Estimates for ideal, clean interfaces

| formula | functional | remark | interfacial work of separation [J/m²] |
|---|---|---|---|
| ScS(100)/Na₂O(110) | ML-predicted r2SCAN+rVV10 | this method failed a lab check: work of separation | 1.46 |